Task: estimate the ML-r²SCAN result for amorphous Sb13Ge18Se33Te36 (remark: a learned potential made the glass).
Answer: static k value 20.1

Q: What does ML-r²SCAN give for melt-quenched amorphous Se0.69Sr0.16Ge0.15 (remark: a learned potential made the glass)?
A: The static k value is 11.1.

Task: estimate the ML-r²SCAN result for melt-quenched amorphous hafnium silicon oxynitride (Si/(Hf+Si) = 0.21, N/(N+O) = 0.11) (remark: a learned potential made the glass).
Answer: static k value 16.2

Q: What does ML-r²SCAN give for melt-quenched amorphous Ta0.63Zr0.28La0.09O2.27 (remark: a learned potential made the glass)?
A: The static k value is 20.5.

Task: estimate the ML-r²SCAN result for amorphous Si42Al29Y17B12 oxynitride with 42% N (remark: a learned potential made the glass).
Answer: static k value 9.5

Task: estimate the ML-r²SCAN result for melt-quenched amorphous Hf0.29Te0.29Al0.28Zr0.14O1.86 (remark: a learned potential made the glass).
Answer: static k value 15.5

Q: What does ML-r²SCAN give for amorphous B32Al26As26P16 oxide (remark: a learned potential made the glass)?
A: The static k value is 5.21.

Q: What does ML-r²SCAN give for melt-quenched amorphous Si0.71Ti0.24In0.05O1.98 (remark: a learned potential made the glass)?
A: The static k value is 6.01.

Q: What does ML-r²SCAN give for melt-quenched amorphous Te0.76Nb0.18Pb0.06O2.03 (remark: a learned potential made the glass)?
A: The static k value is 25.9.

Q: What does ML-r²SCAN give for glassy B2O3-SiO2-Al2O3 (molar ratio 40.4:52.9:6.6) (remark: a learned potential made the glass)?
A: The static k value is 3.74.

Q: What does ML-r²SCAN give for amorphous As54Nb46 oxynitride with 38% N (remark: a learned potential made the glass)?
A: The static k value is 20.4.

Q: What does ML-r²SCAN give for amorphous Si91La9 oxynitride with 74% N (remark: a learned potential made the glass)?
A: The static k value is 9.5.

Task: estimate the ML-r²SCAN result for melt-quenched amorphous Si0.64B0.24Ti0.12O1.88 (remark: a learned potential made the glass).
Answer: static k value 4.34

Q: What does ML-r²SCAN give for amorphous In79Sn14Al7 oxide (remark: a learned potential made the glass)?
A: The static k value is 15.6.

Task: estimate the ML-r²SCAN result for melt-quenched amorphous silicon boron oxynitride (B/(Si+B) = 0.08, N/(N+O) = 0.47) (remark: a learned potential made the glass).
Answer: static k value 5.78

Task: estimate the ML-r²SCAN result for melt-quenched amorphous Si0.7Al0.17Sr0.13O1.78 (remark: a learned potential made the glass).
Answer: static k value 5.62